Approximate values from a learned model for real and hypothetical materials (not first-principles results).

Task: estimate the ML-DFT-r2SCAN result for La<sub>5</sub>C<sub>5</sub>O<sub>13</sub> in P4/m, No. 83.
Answer: Debye temperature 388 K

Task: estimate the ML-DFT-r2SCAN result for Al<sub>2</sub>Mn in Pbca, No. 61.
Answer: Debye temperature 555 K

Q: What does ML-DFT-r2SCAN give for Co2FeIn in P4/mmm?
A: The Debye temperature is 418 K.

Task: estimate the ML-DFT-r2SCAN result for PtLa<sub>3</sub>N<sub>3</sub> in P3m1, No. 156.
Answer: Debye temperature 294 K

Task: estimate the ML-DFT-r2SCAN result for InSc<sub>2</sub>Te<sub>4</sub> in Cmcm, No. 63.
Answer: Debye temperature 207 K

Task: estimate the ML-DFT-r2SCAN result for ZrAg<sub>2</sub>SO<sub>6</sub> in R-3, No. 148.
Answer: Debye temperature 457 K

Task: estimate the ML-DFT-r2SCAN result for MnRuPd4 in C2/m.
Answer: Debye temperature 349 K

Q: What does ML-DFT-r2SCAN give for MgZrNb2O8 in P2?
A: The Debye temperature is 525 K.

Q: What does ML-DFT-r2SCAN give for Sr7Si3Ni4GePb4 in P-4m2?
A: The Debye temperature is 217 K.

Q: What does ML-DFT-r2SCAN give for ScAu<sub>2</sub>S<sub>3</sub> in C2/m, No. 12?
A: The Debye temperature is 176 K.

Q: What does ML-DFT-r2SCAN give for Nb2TcO4 in Immm?
A: The Debye temperature is 558 K.

Q: What does ML-DFT-r2SCAN give for MgVSn4 in I4/mcm?
A: The Debye temperature is 262 K.